Estimated by a model fitted to DFT

With ML-estimated HSE06 hybrid DFT, we obtain for a pair made of a Se-for-Si substitution and a H interstitial defect in 4H-silicon carbide (remark: shallow levels aren't counted) a charge-state transition level (+1/+3) under the CBM of 2.54 eV.